# A fitted model's guesses for possibly hypothetical materials

We ran ML-HSE06 on O on Sb's site in KSb (P21/c) (remark: further charges may be stable) and found that its transition level ε(0/+1) measured down from the CBM is 0.87 eV.
When amorphous germanium gallium indium strontium oxide (Ge₀.₄₆Ga₀.₂₉In₀.₁₃Sr₀.₁₂O₁.₆₇) is calculated with ML-r²SCAN+rVV10 (remark: a learned potential made the glass), the average coordination number of the cations is 4.90.
When Ba2TeO5 (I4mm) is calculated with ML-HSE06+D3, the density is 6.01 g/cm³.
When Sr2SeS (P63/mmc) is calculated with ML-r²SCAN+rVV10, the ν is 0.232.
We ran ML-r2SCAN on LiCdVO4 (Cmcm) and found that its C13 is 75 GPa.
When Sc₃MgGa₃Ge₂ (P422) is calculated with ML-PBEsol, the density is 5.29 g/cm³.
When Mg2CoZrO6 (P21/c) is calculated with ML-r²SCAN+U, the C13 is 120 GPa.
When Ga₃Ag (Pm3̄n) is calculated with ML-r2SCAN, the VLT (10 nm film) is 12.4 %.